These calculated values have been blurred a little, so none is exact.

Note that the approximate DFT-HSE06 segregation energy from bulk In0.25Ga0.75N for aluminum sitting on gallium or indium sites where the In0.25Ga0.75N layer meets the underlying GaN(0001) (sheet concentration of 2.85×10¹⁴ atoms/cm²) is 0.0 eV.
With exchange and correlation described by approximate DFT-HSE06, the metastable charge-state transition level (0/-) under the CBM for the complex formed by a F-for-O substitution and a vacancy on the O sublattice in hafnon (HfO4Si) is 1.71 eV.
The predicted valence band step from the substrate to the film for CsCl-type TlCl(110) deposited on tetragonal PdS(110), using approximate r2SCAN+rVV10 with HSE06 band edges, is 0.05 eV.
With approximate DFT-HSE06, the metastable charge-state transition level (+/0) under the CBM for a vacancy of O next to interstitial H in cubic Y2O3 (Ia-3) (remark: the atom fills the vacancy) is about 1.1 eV.
